Surrogate-model predictions

P63/mmc Nb2GaC(0001) on C2/m Sr2Ru3O10(100); surrogate r²SCAN+rVV10; work per unit area to separate the interface into two free surfaces 4.61 J/m2
BaMoO3(111)/ruthenium dioxide (100) junction; surrogate r²SCAN+rVV10; work per unit area to separate the interface into two free surfaces 3.63 J/m2
YGe(010)/titanium dioxide (100) (P4_2/mnm) junction; surrogate r²SCAN+rVV10 (remark: this method failed a lab check: work of separation); work per unit area to separate the interface into two free surfaces 1.69 J/m2
P4/nmm NdOCl(001) on R-3m SmSI(0001); surrogate r²SCAN+rVV10; work per unit area to separate the interface into two free surfaces 0.21 J/m2
Mo3Ga(110)/Co2MnSi(110) junction; surrogate r²SCAN+rVV10; work per unit area to separate the interface into two free surfaces 4.44 J/m2
NbIr(101)/Sr4As2O(001) junction; surrogate r²SCAN+rVV10 (remark: this method failed a lab check: work of separation); work per unit area to separate the interface into two free surfaces 1.82 J/m2
Ba2NF(10-14)/tetragonal barium titanate (100) junction; surrogate r²SCAN+rVV10; work per unit area to separate the interface into two free surfaces 3.12 J/m2
protactinium nitride (111)/magnesium orthogermanate (111) junction; surrogate r²SCAN+rVV10 (remark: this method failed a lab check: work of separation); work per unit area to separate the interface into two free surfaces 4.4 J/m2
Y3Ge5(010)/titanium monosilicide (001) junction; surrogate r²SCAN+rVV10; work per unit area to separate the interface into two free surfaces 1.72 J/m2
Cu3Al(100)/Ca4As2O(103) junction; surrogate r²SCAN+rVV10 (remark: this method failed a lab check: work of separation); work per unit area to separate the interface into two free surfaces 1.78 J/m2
RbLuSe2(11-20)/barium hexafluorogermanate (11-20) junction; surrogate r²SCAN+rVV10; work per unit area to separate the interface into two free surfaces 0.74 J/m2
dititanium nitride (111)/polonium(100) junction; surrogate r²SCAN+rVV10; work per unit area to separate the interface into two free surfaces 2.25 J/m2
Pnma NdGaO3(110) on R-3 NaBiO3(0001); surrogate r²SCAN+rVV10; work per unit area to separate the interface into two free surfaces 1.22 J/m2
P6/mmm YbSi2(10-11) on F-43m ScPdSb(110); surrogate r²SCAN+rVV10 (remark: this method failed a lab check: work of separation); work per unit area to separate the interface into two free surfaces 1.72 J/m2
yttrium diboride (10-10)/hexagonal boron nitride (0001) junction; surrogate r²SCAN+rVV10 (remark: this method failed a lab check: work of separation); work per unit area to separate the interface into two free surfaces 0.76 J/m2
ruthenium(0001)/tantalum disilicide (10-11) junction; surrogate r²SCAN+rVV10; work per unit area to separate the interface into two free surfaces 4.48 J/m2